Al₃BeSiP₅ in P2₁, no. 4 | ML-r2SCAN | static dielectric constant 9.8
Rb₂Se₂ in P6̄2m, no. 189 | ML-r2SCAN and r2SCAN+rVV10 | static dielectric constant 5.36
BaY₂O₄ (barium yttrium oxide) in Fd3̄m, no. 227 | ML-r2SCAN+U | static dielectric constant 14.2
Sn₅Ni₅Nb₄ in I4̄, no. 82 | ML-PBEsol+U | static dielectric constant 30.9
NiP₂O₆ (nickel metaphosphate) in Pbcn, no. 60 | ML-HSE06 | static dielectric constant 6.13
ordered K₀.₅Rb₀.₅AlH₄ in Cmce, no. 64 | ML-r2SCAN | static dielectric constant 6.02
Bi₂Sb₃RhS₉ in P6₃mc, no. 186 | ML-r2SCAN and r2SCAN+rVV10 | static dielectric constant 65.4
CoPaTi2O8 in C2/m | ML-r2SCAN+U and HSE06 | static dielectric constant 51.9
Ti₂CaO₄ in I4₁22, no. 98 | ML-r2SCAN+rVV10 | static dielectric constant 15.1
Re₂Cs₄O₉ in P2₁, no. 4 | ML-r2SCAN | static dielectric constant 7.4
Ca₂Si₃O₈ in C2/m, no. 12 | ML-r2SCAN+U and HSE06 | static dielectric constant 10.4
HgIn2TeSe3 in P1 | ML-r2SCAN and r2SCAN+rVV10 | static dielectric constant 13.3
USc₂Cs₂S₆ in C2/m, no. 12 | ML-r2SCAN and r2SCAN+rVV10 | static dielectric constant 11.4
GeSnTe in Pnna, no. 52 | ML-r2SCAN and r2SCAN+rVV10 | static dielectric constant 16.3
MnGeTeO6 in P312 | ML-r2SCAN+U and HSE06 | static dielectric constant 10.6
Ca2GeO4 in P63cm | ML-HSE06 | static dielectric constant 8.4